P-3m1 SrMg2Sb2 (10-11)/I-42d CaGeN2 (001)
functional: ML-r2SCAN+rVV10 with HSE06 band edges
valence band offset ΔEv (positive if lower in the substrate): 1.31 eV

Pnma scandium aluminate (100)/R-3 barium hexafluorostannate (01-12), fit 4
functional: ML-r2SCAN+rVV10 with HSE06 band edges
valence band offset ΔEv (positive if lower in the substrate): 3.17 eV

F-43m ZnS(110) on P42/mnm ZnF2(100), fit 4
functional: ML-r2SCAN+rVV10 with HSE06 band edges
valence band offset ΔEv (positive if lower in the substrate): 3.33 eV

P63/mmc molybdenum disulfide (0001)/Pnma cesium lead bromide (010)
functional: ML-r2SCAN+rVV10 with HSE06 band edges
valence band offset ΔEv (positive if lower in the substrate): -0.13 eV